# Estimates from a network trained on simulations (not first-principles results)

We ran ML-r2SCAN on Mg₂Au₄FAl [R3̄m, no. 166] and found that its minimum unscreened plasma frequency is 5.9 eV.
We ran ML-r2SCAN on Zr4TeO [P63/mmc] and found that its TD is 367 K.
When Ag18Ge2Sb2PdPt [P-4m2] is calculated with ML-r2SCAN, the unscreened plasma energy (minimum over polarisation directions) is 4.4 eV.
When a Sn atom occupying an In lattice site (Sn_In) in indium aluminum antimonide (InAl₃Sb₄) [P4̄3m, no. 215] is calculated with ML-HSE06 (remark: further charges may be stable), the (+/0) CTL below the CBM is 0.1 eV.